Machine-learning estimates, not calculations

## Lu₂Ti₂O₇(110) [Fd3̄m] with a SrF₂(110) [Fm3̄m] overlayer
ML-r2SCAN+rVV10 results
ideal work of separation (W_sep): 0.83 J m⁻²

## Ag₂ZnSnS₄(001) [I4̄2m] with a ScAl₃(100) [Pm3̄m] overlayer
ML-r2SCAN+rVV10 results
remark: this method failed a lab check: work of separation
ideal work of separation (W_sep): 1.44 J m⁻²

## YNiBi(110) [F4̄3m] with a TlBr(110) [Pm3̄m] overlayer
ML-r2SCAN+rVV10 results
ideal work of separation (W_sep): 1.03 J m⁻²

## HoMg(110) [Pm3̄m] with a La(110) [Fm3̄m] overlayer
ML-r2SCAN+rVV10 results
ideal work of separation (W_sep): 1.87 J m⁻²

## P-6m2 LiPd(10-11) on Fd-3m MgCu2(110)
ML-r2SCAN+rVV10 results
ideal work of separation (W_sep): 2.47 J m⁻²

## InNbO₄(110) [P2/c] with a LiO(101̄0) [P6₃/mmc] overlayer
ML-r2SCAN+rVV10 results
ideal work of separation (W_sep): 0.68 J m⁻²

## Fm-3m HfB12(110) on F-43m InP(110)
ML-r2SCAN+rVV10 results
remark: this method failed a lab check: work of separation
ideal work of separation (W_sep): 2.23 J m⁻²

## Ru₅Si₃(100) [Pbam] with a CoB(001) [Pnma] overlayer
ML-r2SCAN+rVV10 results
ideal work of separation (W_sep): 4.72 J m⁻²

## SrV₂O₆(001) [Pnma] with a Pt(111) [Fm3̄m] overlayer
ML-r2SCAN+rVV10 results
remark: this method failed a lab check: work of separation
ideal work of separation (W_sep): 1 J m⁻²

## NbSi₂(0001) (C40 structure) with a CoAl(110) overlayer
ML-r2SCAN+rVV10 results
remark: this method has passed no lab check, and failed one on pairs that react
separation work: 4.06 J m⁻²

## HfO₂(111) [Fm3̄m] with a TaN(101̄1) [P6̄2m] overlayer
ML-r2SCAN+rVV10 results
remark: this method failed a lab check: work of separation
ideal work of separation (W_sep): 1.98 J m⁻²

## P4mm PbTiO3(210) on R-3m RbTmS2(10-14)
ML-r2SCAN+rVV10 results
ideal work of separation (W_sep): 1.33 J m⁻²

## CaPdF₆(011̄2) [R3̄] with an AgCoO₂(0001) [P6₃/mmc] overlayer
ML-r2SCAN+rVV10 results
ideal work of separation (W_sep): 1.42 J m⁻²

## MgPd(110) [Pm3̄m] with a Ni₂Ge(101) [Pnma] overlayer
ML-r2SCAN+rVV10 results
ideal work of separation (W_sep): 2.5 J m⁻²

## NaCl(110) [Fm3̄m] with a ScAl₃(100) [Pm3̄m] overlayer
ML-r2SCAN+rVV10 results
remark: this method failed a lab check: work of separation
ideal work of separation (W_sep): 0.46 J m⁻²

## YPt₃(111) [Pm3̄m] with a V₅Si₃(101) [I4/mcm] overlayer
ML-r2SCAN+rVV10 results
ideal work of separation (W_sep): 3.88 J m⁻²

## ZnPtF₆(011̄2) [R3̄] with a Ta₅Si₃(101) [I4/mcm] overlayer
ML-r2SCAN+rVV10 results
remark: this method failed a lab check: work of separation
ideal work of separation (W_sep): 4.33 J m⁻²

## Pm-3m LaCd(110) on I41/amd Mo2N(100)
ML-r2SCAN+rVV10 results
ideal work of separation (W_sep): 2.4 J m⁻²

## Fm-3m TaN(100) on P63/mmc Ti3SiC2(0001)
ML-r2SCAN+rVV10 results
ideal work of separation (W_sep): 3.81 J m⁻²

## YB₄(110) [P4/mbm] with an Al(100) [Fm3̄m] overlayer
ML-r2SCAN+rVV10 results
ideal work of separation (W_sep): 2.72 J m⁻²

## InOF(011) [Fddd] with a Cu(110) [Fm3̄m] overlayer
ML-r2SCAN+rVV10 results
remark: this method failed a lab check: work of separation
ideal work of separation (W_sep): 1.24 J m⁻²

## Hf₂Ge(211) [I4/mcm] with a MoTe₂(001) [P2₁/m] overlayer
ML-r2SCAN+rVV10 results
ideal work of separation (W_sep): 1.18 J m⁻²

## Na₂Se(111) [Fm3̄m] with an InSiTe₃(0001) [P3̄1m] overlayer
ML-r2SCAN+rVV10 results
ideal work of separation (W_sep): 0.3 J m⁻²

## I4/m Ti5Te4(110) on Fm-3m LaN(100)
ML-r2SCAN+rVV10 results
remark: this method failed a lab check: work of separation
ideal work of separation (W_sep): 1.02 J m⁻²